Estimated by a model fitted to DFT

estimated r2SCAN+rVV10 gives a film of tetragonal Zr₂Ni(110) on tetragonal TaNi₂(112) a work of separation of 4.74 J/m². estimated r2SCAN+rVV10 gives a film of cubic Fe₄N(111) on orthorhombic NdGaO₃(110) (remark: this method failed a lab check: work of separation) a work of separation of 2.15 J/m². estimated r2SCAN+rVV10 gives P4/mmm MnPd(110) on R-3m RbHoSe2(0001) (remark: this method failed a lab check: work of separation) a work of separation of 0.39 J/m². estimated r2SCAN+rVV10 predicts that TaN(10−11) (ε-TaN structure) covered by Ce(111) (remark: this method has passed no lab check, and failed one on pairs that react) has a work of separation of 3.51 J/m². estimated r2SCAN+rVV10 predicts that a film of orthorhombic BiInO₃(010) on orthorhombic LaYO₃(100) has a work of separation of 2.27 J/m². estimated r2SCAN+rVV10 predicts that I4/mmm MoSi2(110) on I4/mcm AgAuF4(112) (remark: this method failed a lab check: work of separation) has a work of separation of 2.37 J/m². estimated r2SCAN+rVV10 gives P4/mmm NbIr(101) on P63/mmc Zr2InN(0001) a work of separation of 4.67 J/m². estimated r2SCAN+rVV10 gives a film of cubic Li(100) on cubic Pb(111) a work of separation of 1.27 J/m². estimated r2SCAN+rVV10 predicts that a film of monoclinic Nb₆C₅(110) on rhombohedral Pt₂Te₃(0001) has a work of separation of 1.62 J/m². estimated r2SCAN+rVV10 predicts that a film of TiSi₂(010) (Fddd) on cubic CuAu₃(111) has a work of separation of 2.89 J/m². estimated r2SCAN+rVV10 gives a film of tetragonal Ta₃B₂(111) on tetragonal IrO₂(101) a work of separation of 5.29 J/m². estimated r2SCAN+rVV10 predicts that a film of hexagonal Ru(10-11) on tetragonal MoB(001) has a work of separation of 5.44 J/m².